Task: estimate the ML-r²SCAN+rVV10 result for CoAl(110) on WB(110) (α-MoB structure) (remark: this method failed a lab check).
Answer: work of separation W_sep 3.82 J/m²